{"formula": "Ga32Ge48As5Sb6Te9 glass", "xc": "an ML model of a learned potential", "density (d) [g/cc]": 5.02}
{"formula": "Si0.51La0.49O1.129N0.417 glass", "xc": "an ML model of a learned potential", "density (d) [g/cc]": 4.79}
{"formula": "Ga12Ge7Si19Te44S18 glass", "xc": "an ML model of a learned potential", "density (d) [g/cc]": 4.09}
{"formula": "Si25As15Te60 glass", "xc": "an ML model of a learned potential", "density (d) [g/cc]": 4.54}
{"formula": "amorphous As62Sr31Sc7 oxide", "xc": "an ML model of a learned potential", "density (d) [g/cc]": 4.00}
{"formula": "(SiO2)0.52(TiO2)0.38(MgO)0.1 glass", "xc": "an ML model of a learned potential", "density (d) [g/cc]": 2.86}
{"formula": "(SiO2)0.717(Al2O3)0.151(Sc2O3)0.107(MgO)0.025 glass", "xc": "an ML model of a learned potential", "density (d) [g/cc]": 2.55}
{"formula": "(SiO2)0.81(Ta2O5)0.143(La2O3)0.048 glass", "xc": "an ML model of a learned potential", "density (d) [g/cc]": 3.70}
{"formula": "amorphous Ge23As20Ga17Se26S14", "xc": "an ML model of a learned potential", "density (d) [g/cc]": 4.46}
{"formula": "As37Sb8Te47Se8 glass", "xc": "an ML model of a learned potential", "density (d) [g/cc]": 5.37}
{"formula": "Sc0.56Ge0.33Ti0.11O0.896N0.549 glass", "xc": "an ML model of a learned potential", "density (d) [g/cc]": 4.07}
{"formula": "Ga13Si45Se9S33 glass", "xc": "an ML model of a learned potential", "density (d) [g/cc]": 2.95}
{"formula": "Ge27Si22As8Se43 glass", "xc": "an ML model of a learned potential", "density (d) [g/cc]": 3.96}
{"formula": "Si0.67Mg0.33O0.835N0.557 glass", "xc": "an ML model of a learned potential", "density (d) [g/cc]": 2.75}
{"formula": "(SiO2)0.513(SrO)0.353(Al2O3)0.07(ZrO2)0.064 glass", "xc": "an ML model of a learned potential", "density (d) [g/cc]": 3.34}
{"formula": "amorphous Ga19Te81", "xc": "an ML model of a learned potential", "density (d) [g/cc]": 5.50}